# Neural-network predictions

ML-DFT-r2SCAN predicts that melt-quenched amorphous Ta$_{0.68}$Ti$_{0.32}$O$_{2.34}$ (remark: a learned potential made the glass) has a DC dielectric constant of 22. ML-DFT-r2SCAN predicts that amorphous Al78Ca22 oxynitride with 52% N (remark: a learned potential made the glass) has a DC dielectric constant of 11. ML-DFT-r2SCAN predicts that melt-quenched amorphous silicon-nitrogen-hydrogen (76 at.% Si, 10 at.% N and 14 at.% H, density 2.344 g/cm³) (remark: a learned potential made the glass) has a DC dielectric constant of 15. ML-DFT-r2SCAN predicts that amorphous Si80B20 oxynitride with 88% N (remark: a learned potential made the glass) has a DC dielectric constant of 8. ML-DFT-r2SCAN gives amorphous Ta51Al29Pb20 oxide (remark: a learned potential made the glass) a DC dielectric constant of 15. ML-DFT-r2SCAN gives melt-quenched amorphous GaSnInO$_{x}$ (Ga:Sn:In = 48:31:21) (remark: a learned potential made the glass) a DC dielectric constant of 14. ML-DFT-r2SCAN predicts that melt-quenched amorphous Al$_{0.49}$Ti$_{0.35}$Hf$_{0.16}$O$_{1.75}$ (remark: a learned potential made the glass) has a DC dielectric constant of 16. ML-DFT-r2SCAN predicts that amorphous Zn73Ni20In7 oxide (remark: a learned potential made the glass) has a DC dielectric constant of 13.